Within ML-r2SCAN+rVV10 with HSE06 band edges, P63/mmc Hf2S(0001) on R-3c GaF3(10-14) (remark: this method failed a lab check) is found to have an n-type Schottky barrier of 0.84 eV.
amorphous Si87Al13 oxynitride with 20% N was studied in ML-r2SCAN+rVV10 (remark: a learned potential made the glass), where its mass density equals 2.48 g/cc.
Within ML-r2SCAN+rVV10 with HSE06 band edges, a Pd5B2(201) (C2/c) contact to NaBiO3(0001) (R-3) (remark: this method failed a lab check) is found to have an n-type Schottky barrier of -0.50 eV.
Within ML-RPBE, the (100) surface of S3InN (Pm-3m) is found to have a ΔE_ads(CO) at the RPBE level of -0.20 eV.
the junction between BaHf0.5Ti0.5O3 and KTaO3 on BaHf0.5Ti0.5O3(001) was studied in an ML model of a dielectric-dependent hybrid+SOC (remark: this method failed a lab check), where its valence band offset Ev(BaHf0.5Ti0.5O3) − Ev(KTaO3) equals -0.10 eV.
Within ML-r2SCANh, rhombohedral NiTi(BO3)2 (R-3) is found to have a low-frequency dielectric constant of 13.1.
the junction between InGaAs (In content 50%) and GaAs on In0.125Al0.875As(001) was studied in ML-HSE06+SOC (remark: this method failed a lab check), where its conduction band offset Ec(GaAs) − Ec(In0.5Ga0.5As) equals 0.31 eV.
SrZnTeO5 (C2/c) was studied in ML-DFT (r2SCAN), where its estimated band gap Eg equals 2.41 eV.
tetragonal Ba2LaScAg2S6 (I-4m2) was studied in ML-r2SCAN+rVV10 (remark: without LO-TO splitting), where its ω_max(Γ) equals 334 cm-1.
Within ML-DFT (r2SCAN), EuCo2Al9 (P6/mmm) is found to have a bulk modulus K of 94 GPa.
triclinic MgMn2(PO4)2F2 (P-1) was studied in ML-r2SCAN+U, where its effective mass of a hole (m*h) equals 7.3 mₑ.
the a-Ta2O5–GaSb interface was studied in ML-r2SCAN with hybrid band edges (remark: a learned potential made the glass; this method failed a lab check), where its conduction band discontinuity (Ta2O5 relative to GaSb) equals 1.28 eV.
triclinic Ba7NaGa2Mo3O18 (P1) was studied in ML-r2SCAN, quasi-harmonic to first order, where its direction-averaged linear expansion coefficient αL(300 K) computed with the r2SCAN functional equals 11.5 ×10⁻⁶ K⁻¹.
tetragonal Lu4FeGa3(0 0 1) (P4/mmm) was studied in ML-DFT (r2SCAN), where its WF equals 3.73 eV.
Within ML-r2SCAN+rVV10, CdGeAs2(110) (I-42d) covered by Ni3Sn4(100) (C2/m) (remark: this method failed a lab check) is found to have an interface separation energy of 1.87 J m-2.
melt-quenched amorphous As15Se85 (at.%) was studied in ML-r2SCAN+D3 (remark: a learned potential made the glass), where its estimated band gap (tail states excluded) equals 1.61 eV.